Estimated by a model fitted to DFT

nickel silicide NiSi (#62), Si-vacancy-assisted migration of Si-site Sn, orthorhombic by estimated r²SCAN → migration barrier 1.85 eV
YOF (#166), S_i diffusion, rhombohedral, net charge 0 by ML-predicted HSE06 → migration barrier 1.09 eV